Estimates, from a fitted model

compound | ML-estimated room-temperature thermal conductivity [W/(cm K)]
Cd₉Sn₃As₁₀, 0.0147
AgAs₂, 0.0397
K₂Na₂Al₂S₅, 0.0117
B3BrCa5O9, 0.0237
CeOS₂Sb, 0.0091
RbCaBr3, 0.0085
CuCo₀.₈Sn₁.₂S₄, 0.0160
KY(MoS₄)₂, 0.0170